Surrogate-model predictions

ML-estimated HSE06 predicts that the complex formed by a vanadium interstitial defect and a fluorine interstitial defect in rhombohedral lanthanum aluminate has a complex binding energy (F$_{\mathrm{i}}$′ + vanadium$_{\mathrm{i}}$′ -> (F$_{\mathrm{i}}$–vanadium$_{\mathrm{i}}$)′′, energy released on pairing) of 0.33 eV.

ML-estimated HSE06 gives the complex formed by a manganese interstitial defect and an iron-for-aluminum substitution in α-alumina a complex binding energy (Fe$_{\mathrm{Al}}$′ + Mn$_{\mathrm{i}}^{•}$ -> (Fe$_{\mathrm{Al}}$–Mn$_{\mathrm{i}}$)$^{×}$, energy released on pairing) of 1.49 eV.

surrogate HSE06 gives the complex formed by a calcium-for-silicon substitution and an arsenic-for-oxygen substitution in low quartz (silica) a complex binding energy (As$_{\mathrm{O}}^{•}$ + Ca$_{\mathrm{Si}}^{•}$ -> (As$_{\mathrm{O}}$–Ca$_{\mathrm{Si}}$)$^{••}$, energy released on pairing) of 6.22 eV.

surrogate HSE06 gives F on O's site next to Nb on Hf's site in HfO2 in Pca21 a complex binding energy (Fermi level at the host's own trapped hole's level, energy released on pairing) of -0.19 eV.